- Ru2FeO6 (P42/mnm), neutral O vacancy: ML-DFT (r2SCAN) total magnetic moment change ΔM upon vacancy formation 0.037 Bohr magnetons